Estimates for ideal, clean interfaces

estimated r2SCAN+rVV10 run on rhombohedral SrZrN2 (10-14)/SiO2 (001) (P4_12_12) stack finished: work of separation = 2.67 J/m²
estimated r2SCAN+rVV10 run on orthorhombic LaRh (001)/orthorhombic MoO3 (100) stack (remark: this method failed a lab check: work of separation) finished: work of separation = 2.83 J/m²
estimated r2SCAN+rVV10 run on Fm-3m TaN(100) on R-3m LiRhO2(0001) (remark: this method failed a lab check: work of separation) finished: work of separation = 0.88 J/m²
estimated r2SCAN+rVV10 run on hexagonal Ru2B3 (10-12)/tetragonal SnO2 (101) stack (remark: this method failed a lab check: work of separation) finished: work of separation = 2.67 J/m²
estimated r2SCAN+rVV10 run on rhombohedral Bi (01-12)/hexagonal Zr (10-10) stack finished: work of separation = 2.54 J/m²
estimated r2SCAN+rVV10 run on rock-salt MgO (100)/cubic SnF3 (100) stack finished: work of separation = 0.55 J/m²
estimated r2SCAN+rVV10 run on tetragonal Nb5Ge3 (101)/hexagonal InGaO3 (0001) stack (remark: this method failed a lab check: work of separation) finished: work of separation = 2.77 J/m²
estimated r2SCAN+rVV10 run on hexagonal Ta2GaC (0001)/D03 LaMg3 (111) stack finished: work of separation = 3.21 J/m²
estimated r2SCAN+rVV10 run on P63/mmc Tb(0001) on R-3m La2GeI2(0001) (remark: this method failed a lab check: work of separation) finished: work of separation = 0.69 J/m²
estimated r2SCAN+rVV10 run on Fm-3m TiC(100) on R-3m MoB2(01-12) finished: work of separation = 3.03 J/m²
estimated r2SCAN+rVV10 run on TiAl (101) in contact with NaTaO3 (120) (orthorhombic perovskite structure) (remark: this method failed a lab check: a work of adhesion's change between two substrates) finished: work of separation = 1.63 J/m²
estimated r2SCAN+rVV10 run on hexagonal HfB2 (11-20)/hexagonal Be (10-11) stack finished: work of separation = 3.81 J/m²
estimated r2SCAN+rVV10 run on Pa-3 PdAs2(111) on Fddd TiGe2(010) finished: work of separation = 2.28 J/m²
estimated r2SCAN+rVV10 run on monoclinic Pd7Se2 (001)/TiO2 (100) (P4_2/mnm) stack (remark: this method failed a lab check: work of separation) finished: work of separation = 0.7 J/m²
estimated r2SCAN+rVV10 run on cubic TiN (100)/tetragonal TiGa3 (001) stack finished: work of separation = 1.78 J/m²
estimated r2SCAN+rVV10 run on I41md NbP(001) on Fm-3m RbCl(100) (remark: this method failed a lab check: work of separation) finished: work of separation = 0.53 J/m²
estimated r2SCAN+rVV10 run on tetragonal MoSi2 (101)/monoclinic ZrS3 (001) stack (remark: this method failed a lab check: work of separation) finished: work of separation = 0.91 J/m²
estimated r2SCAN+rVV10 run on orthorhombic W2C (101)/orthorhombic PdGe (011) stack finished: work of separation = 3.76 J/m²
estimated r2SCAN+rVV10 run on fcc Pb (100)/monoclinic ZrS3 (001) stack (remark: this method failed a lab check: work of separation) finished: work of separation = 0.4 J/m²
estimated r2SCAN+rVV10 run on cubic AuZn (110)/fcc Al (100) stack finished: work of separation = 2.18 J/m²
estimated r2SCAN+rVV10 run on orthorhombic Y3Ge5 (001)/cubic Ag3PO4 (110) stack (remark: this method failed a lab check: work of separation) finished: work of separation = 1.56 J/m²
estimated r2SCAN+rVV10 run on cubic Pd3Sn (100)/tetragonal HfSiS (001) stack finished: work of separation = 1.72 J/m²
estimated r2SCAN+rVV10 run on cubic Sr3SnO (110)/monoclinic Cu2SiS3 (010) stack (remark: this method failed a lab check: work of separation) finished: work of separation = 1.49 J/m²
estimated r2SCAN+rVV10 run on tetragonal NbAs (001)/hexagonal Ti2GaC (0001) stack finished: work of separation = 4.21 J/m²
estimated r2SCAN+rVV10 run on Cu(001) on Ga2O3(010) (β-gallia structure) (remark: this method failed a lab check: a work of adhesion's change between two substrates) finished: work of separation = 1.77 J/m²
estimated r2SCAN+rVV10 run on Fm-3m La(100) on Fm-3m LaMg3(111) finished: work of separation = 1.49 J/m²
estimated r2SCAN+rVV10 run on PbFCl-type NdOCl (001)/tetragonal InGaSb2 (001) [zincblende (100)] stack finished: work of separation = 0.22 J/m²
estimated r2SCAN+rVV10 run on R-3m B6As(0001) on P21/m V2O5(001) finished: work of separation = 1.92 J/m²
estimated r2SCAN+rVV10 run on Fm-3m Li2Se(110) on P3221 SiO2(10-11) finished: work of separation = 1.57 J/m²
estimated r2SCAN+rVV10 run on NaTl-type LiGa (110)/hexagonal WSe2 (0001) stack (remark: this method failed a lab check: work of separation) finished: work of separation = 0.38 J/m²
estimated r2SCAN+rVV10 run on cubic DyH2 (110)/hexagonal SrIn2P2 (0001) stack (remark: this method failed a lab check: work of separation) finished: work of separation = 1.38 J/m²
estimated r2SCAN+rVV10 run on I4/mcm Ni2B(110) on P63/mmc TiSe(10-10) finished: work of separation = 2.64 J/m²